Machine-learning estimates, not calculations

According to estimated r2SCAN+rVV10, Cmcm Zr3AlN(001) on Cmc21 Ag2GeS3(010) (remark: this method failed a lab check: work of separation) has a work of separation (WoS) of 2.82 J/m².

According to estimated r2SCAN+rVV10, a ZrTe5(010)/La2GeI2(0001) stack (remark: this method failed a lab check: work of separation) has a work of separation (WoS) of 0.19 J/m².

At the estimated r2SCAN+rVV10 level, Cr(110) on a Sn-terminated CaSnO3(010) (orthorhombic perovskite structure) substrate (remark: this method failed a lab check: a work of adhesion's change between two substrates) shows an interfacial cleavage energy of 3.35 J/m².

At the estimated r2SCAN+rVV10 level, a Ti3B4(001)/Co2Si(100) stack shows a work of separation (WoS) of 5.58 J/m².

According to estimated r2SCAN+rVV10, an Ag3Sn(001)/BeO2H2(001) stack (remark: this method failed a lab check: work of separation) has a work of separation (WoS) of 0.34 J/m².

At the estimated r2SCAN+rVV10 level, a rhombohedral Ga2O3(0001)/GaSb(111)A stack shows a work of separation (WoS) of 0.76 J/m².

At the estimated r2SCAN+rVV10 level, a GeS(001)/B(01-12) stack shows a work of separation (WoS) of 2.06 J/m².

According to estimated r2SCAN+rVV10, a Zr3Te(110)/GaP(110) stack (remark: this method failed a lab check: work of separation) has a work of separation (WoS) of 3.35 J/m².

According to estimated r2SCAN+rVV10, a Sr2NBr(0001)/ZnSe(111)A stack has a work of separation (WoS) of 0.86 J/m².

According to estimated r2SCAN+rVV10, an IrO2(110)/PtIn2(110) stack has a work of separation (WoS) of 2.47 J/m².

At the estimated r2SCAN+rVV10 level, a LiO(11-20)/RbHoSe2(0001) stack shows a work of separation (WoS) of 0.46 J/m².

According to estimated r2SCAN+rVV10, a FeAl3Si2(001)/YPo(100) stack has a work of separation (WoS) of 1.86 J/m².

According to estimated r2SCAN+rVV10, a MgPSe3(0001)/NiBr2(0001) stack has a work of separation (WoS) of 0.26 J/m².

At the estimated r2SCAN+rVV10 level, a cubic C(100)/AlN(10-10) stack shows a work of separation (WoS) of 3.08 J/m².

According to estimated r2SCAN+rVV10, Fm-3m CeO2(111) on Immm RbO(011) has a work of separation (WoS) of 0.44 J/m².

At the estimated r2SCAN+rVV10 level, a TaB(010)/ZnAs(100) stack (remark: this method failed a lab check: work of separation) shows a work of separation (WoS) of 3.03 J/m².

At the estimated r2SCAN+rVV10 level, a monoclinic BiVO4(110)/CaWO4(101) stack shows a work of separation (WoS) of 1.45 J/m².

At the estimated r2SCAN+rVV10 level, a bcc W(110)/Al(110) stack shows a work of separation (WoS) of 4.17 J/m².

At the estimated r2SCAN+rVV10 level, a Cr5B3(001)/Ca3Ti2O7(100) stack (remark: this method failed a lab check: work of separation) shows a work of separation (WoS) of 1.93 J/m².

According to estimated r2SCAN+rVV10, a Mn2Au(001)/BaMoO3(100) stack has a work of separation (WoS) of 2.5 J/m².

At the estimated r2SCAN+rVV10 level, a Tc(0001)/IrF3(01-12) stack (remark: this method failed a lab check: work of separation) shows a work of separation (WoS) of 2.3 J/m².

According to estimated r2SCAN+rVV10, Fm-3m LiI(110) on R-3m RbTbS2(10-14) has a work of separation (WoS) of 0.44 J/m².

According to estimated r2SCAN+rVV10, CuZn(110) on Mo5Si3(101) (W5Si3 structure) (remark: this method has passed no lab check, and failed one on pairs that react) has an interfacial cleavage energy of 3.14 J/m².

According to estimated r2SCAN+rVV10, a Zn(10-10)/TiSi2(001) [Cmcm] stack has a work of separation (WoS) of 1.74 J/m².

At the estimated r2SCAN+rVV10 level, Be(0001) on a Mg-terminated KMgF3(001) (cubic perovskite structure) substrate (remark: this method failed a lab check: a work of adhesion's change between two substrates) shows an interfacial cleavage energy of 0.37 J/m².

At the estimated r2SCAN+rVV10 level, a K(110)/rhombohedral GeTe(11-20) stack (remark: this method failed a lab check: work of separation) shows a work of separation (WoS) of 1.01 J/m².

At the estimated r2SCAN+rVV10 level, a LiPd(10-10)/MoB2(10-14) stack shows a work of separation (WoS) of 3.12 J/m².

According to estimated r2SCAN+rVV10, Fm-3m Rh(100) on P63/mmc Zr2N2S(0001) (remark: this method failed a lab check: work of separation) has a work of separation (WoS) of 2.8 J/m².

According to estimated r2SCAN+rVV10, Cd(0001) on TaSi2(0001) (C40 structure) (remark: this method has passed no lab check, and failed one on pairs that react) has an interfacial cleavage energy of 1.88 J/m².

At the estimated r2SCAN+rVV10 level, an Ag2ZnSnS4(103)/Sr3P2O8(01-15) stack shows a work of separation (WoS) of 0.91 J/m².

According to estimated r2SCAN+rVV10, a Nb(111)/LaMg3(111) stack has a work of separation (WoS) of 2.81 J/m².

At the estimated r2SCAN+rVV10 level, a bcc W(110)/AgScSe2(0001) stack (remark: this method failed a lab check: work of separation) shows a work of separation (WoS) of 1.5 J/m².